Estimates, from a fitted model

Columns: ML-estimated band gap [electron-volts]; ML-estimated thermal conductivity [W/(m K)]; ML-estimated point of fusion [K]; ML-estimated modulus of compression [GPa]; ML-estimated Young's modulus [GPa]
Y8Li2Se13 2.00, 1.43, 1700, 59, 69
Au3Os2Li5O9 1.00, 3.30, 1200, 90, 97
TlTiAsS4 1.28, 0.73, 830, 26.1, 37.0
MnSe0.5S0.5 2.92, 3.27, 1600, 52, 45.3
Cd0.98Hg0.02Bi4Pb2S9 1.02, 0.65, 1100, 44.5, 57
AuAlI6 1.65, 0.58, 510, 10.3, 14.1
Li0.6Cs1.4TeI6 1.49, 0.373, 750, 13.0, 15.8
K0.96Cu0.04BiP2S6 2.12, 0.82, 880, 23.1, 30.4
InY4SbS9 1.96, 0.84, 1500, 63, 76
In2Ir4EuSi4 (space group #121) 0.31, 3.93, 1800, 159, 192
PdNb2S6 0.82, 13.0, 1400, 51, 63
ordered Ba0.75Ca0.25S 3.68, 2.79, 2200, 49.0, 70
In0.75C0.25N 2.06, 10.1, 1400, 106, 100
Mg0.75Hg0.25Se 2.28, 1.78, 1400, 50, 43.3
YAgS2 2.59, 1.17, 1500, 61, 60
In0.88Se2Sn0.12Tl0.8 1.76, 0.455, 930, 24.4, 33.1
GdBr0.8Cl0.2O 5.54, 2.22, 1800, 55, 79
Sc13Cs9S24 2.80, 1.72, 1800, 45.3, 73
NbBa3LiO6 3.79, 1.14, 1900, 85, 114
KLuO2 5.97, 5.8, 2200, 91, 148
NaGaSi3Se8 2.83, 0.86, 940, 27.1, 35.3
Ce3Si1.97S8ClO0.03 2.74, 1.10, 1600, 56, 69
Cu0.9Ni0.1O 1.42, 4.31, 1300, 121, 112
Zn0.48Fe0.52S 1.69, 4.37, 1600, 68, 75